crystal	space group	functional	net magnetic moment μ [μ_B/atom]
Rb₂Ba₃Ni₂C₈	P-1, triclinic	ML-r2SCAN+rVV10	0.000
Cs₂RbTiF₆	P-1, triclinic	ML-r2SCAN+U	0.095